ML estimates for real and hypothetical materials

Calculations on BaMoO3(111) [Pm-3m] grown on InP(110) [F-43m] with ML-r²SCAN+rVV10 (remark: this method failed a lab check) yield a separation work of 1.94 J/m^2.
Calculations on Te(10-10) [P3_121] grown on ZrO2(100) [Pca2_1] with ML-r²SCAN+rVV10 (remark: this method failed a lab check) yield a separation work of 0.34 J/m^2.
With ML-r²SCAN+rVV10, we obtain for Bi2MoO6(110) [Pca2_1] grown on SrY2O4(100) [Pnma] (remark: this method failed a lab check) a separation work of 1.17 J/m^2.
With ML-r²SCAN+rVV10, we obtain for BiTaO4(010) [Pnna] grown on CoGe2(111) [Cmce] (remark: this method failed a lab check) a separation work of 0.80 J/m^2.